# ML estimates for materials that may not exist

## MnRb₃Br₅ (I4/mcm, tetragonal)
ML-r2SCAN+U+rVV10 results
tensile modulus: 21.3 GPa